Estimates, from a fitted model

Columns: ML-estimated C_44 [GPa]; ML-estimated formation enthalpy [eV/atom]; ML-estimated mean atomic volume [Å³]; ML-estimated highest zone-centre phonon frequency [cm⁻¹]
In₀.₁₅Sn₀.₈₅Ni: 54, -0.28, 16.59, 264
ZrBr₄: 5.0, -1.58, 33.3, 287
Ti₀.₉Te₀.₁O₂: 74, -3.05, 11.33, 879
KCaF3: 20.5, -3.74, 16.75, 376
IrCoHf: 114, -0.61, 14.99, 268
Sr₃Tb₂Cl₂O₅: 32.8, -3.41, 18.43, 583
Mo3Sb5.7Te1.3: 73, -0.16, 22.5, 266
Zn0.3Se0.7: 25.2, -0.45, 22.9, 265
Al0.3In0.7: 9.3, 0.01, 23.5, 194
Mo₃Sb₄.₇S₂.₃: 63, -0.37, 20.7, 381
MoC: 246, -0.19, 10.25, 591
Li₀.₁₂Co₀.₉Ni₀.₁O₂: 32.9, -1.16, 10.64, 782
Cl₂CsK: 5.3, -2.28, 34.9, 144
Sn4.008P2.044Si0.876: 27.2, -0.11, 24.5, 357
Mg0.99Mn0.01O2H2: 21.8, -1.92, 8.19, 4014
Ni₀.₃₆Cu₀.₆₄: 86, 0.00, 11.37, 276
Ru₀.₉₃Rh₀.₀₇: 187, 0.01, 13.61, 264
Zr₂Dy₂O₇ pyrochlore: 91, -3.84, 13.15, 780
VGe₂: 101, -0.17, 14.89, 288
NdSI: 13.8, -2.11, 32.3, 275
Cu₀.₉₆Au₀.₀₄: 74, -0.01, 11.99, 258
AlSiAg₃S₅: 16.9, -0.69, 20.7, 593
Cs3Sm2Br9: 6.3, -2.23, 37.4, 181
YCo2B2C: 60, -0.49, 10.87, 1079